Machine-learning estimates, not calculations

Q: What does ML-estimated r2SCAN+rVV10 give for tetragonal SrGa4(112) with a MAX-phase Ti2GaN(0001) overlayer?
A: The work of separation is 3.08 J/m².

Task: estimate the ML-estimated r2SCAN+rVV10 result for Fm-3m HoS(100) on Fm-3m YH2(111).
Answer: work of separation 0.94 J/m²

Task: estimate the ML-estimated r2SCAN+rVV10 result for aragonite-type NdBO3(101) with an orthorhombic CsCuO(100) overlayer.
Answer: work of separation 0.9 J/m²

Q: What does ML-estimated r2SCAN+rVV10 give for tetragonal MgF2(110) with a rhombohedral ZrCl2(0001) overlayer?
A: The work of separation is 0.23 J/m².

Task: estimate the ML-estimated r2SCAN+rVV10 result for Au(001) on Mo-ended MoB2(0001) (rhombohedral MoB2 structure) (remark: this method has passed no lab check, and failed one on pairs that react).
Answer: work of separation 3.85 J/m²

Q: What does ML-estimated r2SCAN+rVV10 give for hexagonal CdSe(11-20) with a rutile RuO2(100) overlayer (remark: this method failed a lab check: work of separation)?
A: The work of separation is 0.53 J/m².

Q: What does ML-estimated r2SCAN+rVV10 give for trigonal CaZn2P2(10-11) with a tetragonal BiOBr(001) overlayer?
A: The work of separation is 0.39 J/m².

Q: What does ML-estimated r2SCAN+rVV10 give for C15 NdPt2(111) with a fcc Cu(111) overlayer?
A: The work of separation is 2.91 J/m².

Q: What does ML-estimated r2SCAN+rVV10 give for perovskite YScO3(001) with a double perovskite Ca3WO6(10-1) overlayer?
A: The work of separation is 2.98 J/m².

Q: What does ML-estimated r2SCAN+rVV10 give for Pm-3n V3Si(110) on Fm-3m NiSi2(110)?
A: The work of separation is 4.43 J/m².

Task: estimate the ML-estimated r2SCAN+rVV10 result for R-3 CaSnO3(01-12) on Pbcm TlF(001).
Answer: work of separation 1.23 J/m²

Task: estimate the ML-estimated r2SCAN+rVV10 result for R-3m PtCoO2(01-12) on P-3m1 PtSe2(0001).
Answer: work of separation 1.06 J/m²

Q: What does ML-estimated r2SCAN+rVV10 give for cubic CdTe(110) with a fcc Au(100) overlayer (remark: this method failed a lab check: work of separation)?
A: The work of separation is 1 J/m².

Task: estimate the ML-estimated r2SCAN+rVV10 result for Pnma PrScO3(001) on P42/mnm SnO2(100).
Answer: work of separation 2.22 J/m²

Task: estimate the ML-estimated r2SCAN+rVV10 result for CuPd(110) on S-ended Ti2SC(0001) (211 MAX structure) (remark: this method has passed no lab check, and failed one on pairs that react).
Answer: work of separation 1.92 J/m²

Q: What does ML-estimated r2SCAN+rVV10 give for Y(0001)/CuAl2-type W2B(101) (remark: this method has passed no lab check, and failed one on pairs that react)?
A: The work of separation is 3.7 J/m².